## hexagonal W2GeC (10-10) surface in P63/mmc
ML-RPBE results
CO adsorption energy (RPBE): -1.32 eV

## Sr4OI6 in P63mc
ML-r2SCAN and r2SCAN+rVV10 results
electronic contribution to the dielectric constant: 3.91

## orthorhombic ZnAlCrSe4 in Imma
ML-r2SCAN meta-GGA results
remark: without LO-TO splitting
top zone-centre optical mode: 332 cm-1

## Rh2Ge in contact with AlGaN2(10-10)
ML-r2SCAN with HSE06 band edges results
remark: this method failed a lab check
n-type SBH: 2.13 eV